Machine-learning estimates, not calculations

Q: What does ML-r2SCAN+rVV10 give for HfRu(100) deposited on SnS2(0001) (remark: this method failed a lab check: work of separation)?
A: The work of separation is 4.04 J m-2.

Task: estimate the ML-r2SCAN+rVV10 result for MgB2(10-10) deposited on Ta2O5(100) (remark: this method failed a lab check: work of separation).
Answer: work of separation 1.74 J m-2

Task: estimate the ML-r2SCAN+rVV10 result for YSF(0001) deposited on TlErS2(0001).
Answer: work of separation 0.42 J m-2

Task: estimate the ML-r2SCAN+rVV10 result for Ni3B(001) deposited on Tm(10-11).
Answer: work of separation 4.29 J m-2

Task: estimate the ML-r2SCAN+rVV10 result for Ca(001)/CuAl2-structured Ta2Si(112) (remark: this method has passed no lab check, and failed one on pairs that react).
Answer: work of separation 2.18 J m-2

Task: estimate the ML-r2SCAN+rVV10 result for I41/a HfGeO4(001) on I4/mmm Ca4Sb2O(001).
Answer: work of separation 0.68 J m-2

Task: estimate the ML-r2SCAN+rVV10 result for Nb(110) on CaO(110) (rock salt structure) (remark: this method failed a lab check: a work of adhesion's change between two substrates).
Answer: work of separation 1.79 J m-2

Task: estimate the ML-r2SCAN+rVV10 result for bcc W(110) deposited on LuIr2(111).
Answer: work of separation 5.42 J m-2

Task: estimate the ML-r2SCAN+rVV10 result for YIr2(100) deposited on PrN(100) (remark: this method failed a lab check: work of separation).
Answer: work of separation 2.62 J m-2

Q: What does ML-r2SCAN+rVV10 give for In(110) deposited on Pd3S(111)?
A: The work of separation is 2.84 J m-2.

Task: estimate the ML-r2SCAN+rVV10 result for Ba3P2O8(01-15) deposited on cubic ZnS(100).
Answer: work of separation 0.78 J m-2

Q: What does ML-r2SCAN+rVV10 give for AuSn(10-10) deposited on CaHI(001) (remark: this method failed a lab check: work of separation)?
A: The work of separation is 0.25 J m-2.